According to ML-r2SCAN+rVV10, a BaNbO3(111)/ZnSiN2(010) stack (remark: this method failed a lab check) has a work of separation of 2.87 J/m².

According to ML-r2SCAN+rVV10, a SrO(100)/NaScO2(10-14) stack (remark: this method failed a lab check) has a work of separation of 0.72 J/m².

According to ML-r2SCAN+rVV10, P-3m1 SrMg2Sb2(10-11) on R-3m Ca2AsI(0001) (remark: this method failed a lab check) has a work of separation of 0.21 J/m².

According to ML-r2SCAN+rVV10, P2/c Lu2WO6(001) on I-42d CuGaTe2(103) (remark: this method failed a lab check) has a work of separation of 0.86 J/m².